Every entry in this file is a machine-learned estimate of what the listed functional would return, not a calculated or measured result. Some random noise has been added.

The short answer is that the estimated HSE06 neutral binding energy (referenced to the two isolated neutral defects, positive if pairing is favoured) for the Cr-on-Si substitution with substitutional Ag on the Si site as its nearest neighbour in SiGe (F-43m) is about 0.5 eV.
With estimated r2SCAN+rVV10, the interfacial work of separation (both surfaces relaxed, impurity retained by the one that binds it more strongly) for a layer of Rh(111) on a substrate of Sr2TiO4(001) (K2NiF4 structure) with H at 0.38 monolayer coverage sandwiched between them (remark: this method failed a lab check: a work of adhesion's change between two substrates) is about 1.2 J/m².
The relaxed separation energy per unit area that estimated r2SCAN assigns to Pb(111) on scheelite-type CaMoO4(112) with 6.7e14 atoms/cm² of Cl trapped beneath the film (remark: not checked against measurements) is 0.5 J/m2.
The estimated HSE06 number for the pair binding energy of a complex of one P atom in place of a host W atom and the S monovacancy at nearest-neighbour separation in monolayer WS2 (remark: all defects neutral) is 1.8 eV.
For a system consisting of a defect pair in 3C-SiC with a single Pt atom replacing Si next to Ta at a site normally held by Si, the estimated HSE06 pair stabilization energy (energy saved by combining two neutral defects into a neutral complex) is 2.3 eV.
The estimated r2SCAN bulk-to-interface segregation energy for an interface between TaC and Si(110) containing one Sn atom in place of a host Si atom (remark: an idealized interface) is about -0.9 eV.
System: the interface between Bi(0001) and TiSi2(010) (C49 structure) containing 1.57 ML of O (remark: not checked against measurements); functional: estimated r2SCAN; relaxed work of separation (impurity left on the energetically preferred surface): 0.42 J/m².
If you need the neutral complex binding energy for substitutional O on the Ge site paired with the Zn-on-Ge substitution at nearest-neighbour distance in germanium, estimated HSE06 gives 1.4 eV.
With estimated r2SCAN, the energy of segregation (dopant at the optimal interface site minus dopant in the semiconductor) for an interface between amorphous Ta0.7Ga0.3O2.2 and Si(001) containing interstitial Na (remark: an idealized interface; a learned potential made the glass) is -3.80 eV.
